Crystal  Space group  Functional  Intrinsic resistivity at 300 K [μΩ cm]
NbSnPd7Au2  Pmmm  ML-DFT-r2SCAN  22.5